Surrogate-model predictions for possibly hypothetical materials.

Calculations on Ni8H10N4O4 (P-1) with ML-r²SCAN+rVV10 yield an energy of cohesion of 4.04 eV/atom.
With ML-r2SCAN, we obtain for Mn6B9Sn (P4/mmm) an energy of cohesion of 5.19 eV/atom.
With ML-r2SCAN, we obtain for LiCa2YS4 (I-42m) an energy of cohesion of 4.89 eV/atom.
Calculations on Cu3GaIn2Mg3Se9 (C222_1) with ML-r2SCAN yield an energy of cohesion of 3.46 eV/atom.
With ML-r²SCAN+rVV10, we obtain for BiCrSb2 (R-3m) an energy of cohesion of 2.96 eV/atom.
With ML-r2SCAN, we obtain for Zr3GaHf2 (R-3m) an energy of cohesion of 5.69 eV/atom.
Calculations on Pt24YCa7O48 (Cmmm) with ML-r2SCAN yield an energy of cohesion of 4.89 eV/atom.
Calculations on Zn2TiCa3Se3O14 (C2) with ML-r2SCAN yield an energy of cohesion of 4.68 eV/atom.
With ML-r2SCAN, we obtain for BaNb2O6 (barium metaniobate) (Pbam) an energy of cohesion of 6.72 eV/atom.
With ML-r2SCAN, we obtain for CaN2Ga (I4mm) an energy of cohesion of 4.30 eV/atom.
Calculations on MoCa3Se6 (P-1) with ML-r²SCAN+rVV10 yield an energy of cohesion of 4.24 eV/atom.
With ML-r²SCAN+rVV10, we obtain for La5CaSb6 (C2/m) an energy of cohesion of 4.75 eV/atom.